Properties predicted by machine learning for possibly hypothetical materials

trigonal ZrAl₂Ge₂ in P3̄m1; ML-r2SCAN, from the Fermi surface; mean plasma frequency: 4.78 eV
Rh(111) deposited on Al-terminated 211 MAX-type Ta₂AlC(0001); ML-r2SCAN+rVV10 (remark: this method failed a lab check); ideal work of separation: 5.17 J m⁻²
InAl3P4 in P-43m, Mg on Al's site; ML-DD-RSH-CAM (remark: further charges may be stable); trap level Et − Ev (0/+1): 0.06 eV
rhombohedral Sr₆Ta₂In₅N₄ in R3̄c, Sr_In + In_Sr antisite pair, charge: 0; ML-r²SCAN; formation energy of a pair of neighbouring anti-site defects: 2.33 eV